Estimates for ideal, clean interfaces

compound; method; remark; work of interfacial separation [J/m^2]
R-3m Bi3Se4(0001) on Fm-3m YH2(110); ML-predicted r2SCAN+rVV10; -; 2.05
cubic V3Sn(110) on top of cubic C(110); ML-predicted r2SCAN+rVV10; this method failed a lab check: work of separation; 6.02
hexagonal TiB2(0001) on top of tetragonal CoSn2(101); ML-predicted r2SCAN+rVV10; -; 3.64
P63/mmc Mo2GaC(10-10) on Fm-3m NaI(100); ML-predicted r2SCAN+rVV10; this method failed a lab check: work of separation; 0.41